Machine-learning estimates for possibly hypothetical materials (not simulated directly)

When Rb4CaMgF8 (space group I41/amd, #141) is calculated with ML-r2SCAN, the electron effective mass is 0.54 m_e. When Na2Co2NiSn2 (space group Pnma, #62) is calculated with ML-r2SCAN, the resistivity at 300 K is 61 μΩ cm. When the interface between Ta5As4 and Si(111) is calculated with ML-r2SCAN, the interface energy is 1.14 J/m². We ran ML-HSE06 on the (010) surface plane of Zn2BeWN4 (space group Pmn21, #31) (from the bulk band edges) and found that its ionization potential is 6.31 eV. When CsTa6Si6N15 (space group P-62m) is calculated with ML-r2SCAN, the bulk modulus is 102 GPa. When the KTaO3/La0.5Bi0.5Al0.25Sc0.75O3 interface, (001) orientation, at the in-plane lattice constant of K0.5Ag0.5NbO3 is calculated with an ML model of a dielectric-dependent hybrid + spin-orbit coupling (remark: this method failed a lab check), the hole barrier from the first layer into the second is -0.98 eV. We ran ML-r2SCAN on SiO2/HfO2 (amorphous, oxide dipole layer with Lu/Nd = 50/50) (remark: a learned potential made the glass; this method failed a lab check; the HfO2 is largely crystalline) and found that its threshold shift is -0.416 V. We ran ML-r2SCAN on Si-Al-Y-O-N glass (cation ratio Si:Al:Y = 56:35:9, N/(N+O) = 0.5) (remark: a learned potential made the glass) and found that its static dielectric constant is 9.1.